crystal; space group; case; functional; remark; result
SrNiRh2N; P4/mmm; -; ML-r²SCAN; -; E_form -0.24 eV per atom
Hf12Ge4O31S; Fmm2; -; ML-HSE06; -; predicted VBM–CBM gap 4.62 eV
TiPd4Zn3; P21/m; -; ML-r²SCAN; -; E_form -0.58 eV per atom
Nb2O5; P1; -; ML-r²SCAN, without spin-orbit coupling, over all directions; -; CBM effective mass 1.51 m_e
Ca3Mg4Pd4(015) slab; Immm; -; ML-GGA-PBEsol; -; specific surface energy 0.91 J m⁻²
SnTe5; P2/m; -; ML-optB86b-vdW; -; predicted VBM–CBM gap 0.00 eV
Co4Si; I4/m; -; ML-r²SCAN, from the Fermi surface; -; ⟨ω_p⟩ 6.19 eV
non-crystalline Ga20.4In10.4Ti5.8Hf1.9O61.5; -; -; ML-r²SCAN+rVV10; a learned potential made the glass; tensile modulus 116 GPa
Y2Zn28Cu4Pd3; I4mm; -; ML-GGA-PBEsol; -; room-temperature resistivity 20.2 micro-ohm cm
ordered LiMg0.5Zn0.5P; I-42d; -; ML-GW (G₀W₀@r²SCAN); -; predicted VBM–CBM gap 2.51 eV
non-crystalline Sr16.2Si14.2Ba6.2Y5O58.3; -; -; ML-r²SCAN with HSE06's shift; "a learned potential made the glass; this method failed a lab check"; predicted optical gap E_opt from Tauc extrapolation 5.47 eV
C2H4SrN8O2(010) slab; P-1; from the bulk band edges; ML-r²SCAN+rVV10; -; valence band maximum below the vacuum level 6.36 eV
Cu6IrZn; P-6m2; -; ML-r²SCAN+rVV10; -; predicted VBM–CBM gap 0.00 eV
MgBe2Se2S; Cmc21; -; ML-r²SCAN; without LO-TO splitting; highest phonon wavenumber at q = 0 (without LO–TO splitting) 545 cm⁻¹
Ba2Ni2I; R-3m; -; ML-r²SCAN; -; predicted VBM–CBM gap 0.00 eV
amorphous Ti61Hf25Sr14 oxide; -; -; ML-r²SCAN with HSE06's shift; "a learned potential made the glass; this method failed a lab check"; predicted optical gap E_opt from Tauc extrapolation 4.24 eV